Surrogate-model predictions for known or invented materials (not first-principles results):

| crystal | symmetry | method | predicted VBM–CBM gap [eV] |
|---|---|---|---|
| SrCaVGaO5 | C2 | ML-HSE06 | 2.74 |